Estimated by a model fitted to DFT

NbAu2(10-10) (P6/mmm)/Mg3Sb2(01-11) (P-3m1) junction
functional: estimated r2SCAN+rVV10
remark: this method failed a lab check: work of separation
work of separation: 2 J/m2

SrSnO3(001) (Pnma)/Ge(100) (Fd-3m) junction
functional: estimated r2SCAN+rVV10
work of separation: 1.7 J/m2

Ni(110) (Fm-3m)/LaRh2(100) (Fd-3m) junction
functional: estimated r2SCAN+rVV10
work of separation: 3.3 J/m2

AlTi4N3(0001) (P63/mmc)/BaSi2O5(100) (Pnma) junction
functional: estimated r2SCAN+rVV10
remark: this method failed a lab check: work of separation
work of separation: 0.3 J/m2

Nb4O5(201) (P42/nmc)/Hf3Al3C5(0001) (P63/mmc) junction
functional: estimated r2SCAN+rVV10
work of separation: 3.3 J/m2

P21/m ZrTe3(001) on P6/mmm VB2(10-11)
functional: estimated r2SCAN+rVV10
work of separation: 1 J/m2

Fd-3m TiW(111) [bcc (111)] on I41/amd WB(001)
functional: estimated r2SCAN+rVV10
work of separation: 4.7 J/m2

Pd7Se2(001) (P21/c)/LaScO3(100) (Pnma) junction
functional: estimated r2SCAN+rVV10
remark: this method failed a lab check: work of separation
work of separation: 1.3 J/m2

NbN(10-10) (P-6m2)/FePt(001) (P4/mmm) junction
functional: estimated r2SCAN+rVV10
work of separation: 3.5 J/m2

Al2O3(01-12) (R-3c)/YCrO3(110) (Pnma) junction
functional: estimated r2SCAN+rVV10
work of separation: 2.2 J/m2

Pd(111) (Fm-3m)/Ta2N(11-2-1) (P-31m) junction
functional: estimated r2SCAN+rVV10
work of separation: 4.6 J/m2

P31c Si3N4(10-10) on R-3c LaAlO3(01-12)
functional: estimated r2SCAN+rVV10
work of separation: 2.9 J/m2

V2AlC(0001) (P63/mmc)/IrGe(001) (Pnma) junction
functional: estimated r2SCAN+rVV10
work of separation: 4.3 J/m2

P-3m1 La2O2S(01-11) on R-3m KSmS2(10-11)
functional: estimated r2SCAN+rVV10
work of separation: 0.8 J/m2

Ni3Si(110) (Pm-3m)/V2O5(001) (P21/m) junction
functional: estimated r2SCAN+rVV10
remark: this method failed a lab check: work of separation
work of separation: 1.9 J/m2

Pm-3m FeNi3(100) on Pmmn Ag3Sn(001)
functional: estimated r2SCAN+rVV10
work of separation: 2.9 J/m2

Ti2C(100) (Fd-3m)/CaCl2(100) (Pnnm) junction
functional: estimated r2SCAN+rVV10
remark: this method failed a lab check: work of separation
work of separation: 0.8 J/m2

Fm-3m LaMg3(110) on Immm V3B4(001)
functional: estimated r2SCAN+rVV10
work of separation: 2.9 J/m2

BaS(100) (Fm-3m)/CaMnO3(010) (Pnma) junction
functional: estimated r2SCAN+rVV10
work of separation: 1.3 J/m2

Fm-3m TaN(100) on I4/m Nb4N5(001)
functional: estimated r2SCAN+rVV10
work of separation: 3.8 J/m2

R-3m Bi(0001) on P63/mmc WSe2(0001)
functional: estimated r2SCAN+rVV10
remark: this method failed a lab check: work of separation
work of separation: 0.3 J/m2

Co(0001) (P63/mmc)/Ni2B(101) (I4/mcm) junction
functional: estimated r2SCAN+rVV10
work of separation: 4.2 J/m2

LuS(100) (Fm-3m)/Tm2O2S(0001) (P-3m1) junction
functional: estimated r2SCAN+rVV10
remark: this method failed a lab check: work of separation
work of separation: 2 J/m2

CoPt(100) (P4/mmm)/Pd3S(111) (Cmcm) junction
functional: estimated r2SCAN+rVV10
work of separation: 3.4 J/m2